Compound & Symmetry & System & Functional & Remark & Result \\
\hline
Mn4As3 & Cm & neutral vacant manganese site, μ_Mn at the Mn-rich limit & ML-r2SCAN & - & defect formation energy 0.55 eV \\
LiPbY5O9 & P21/c & lithium-on-lead antisite & ML-DD-RSH-CAM & further charges may be stable & (−/0) thermodynamic transition level above the valence band edge 1.22 eV \\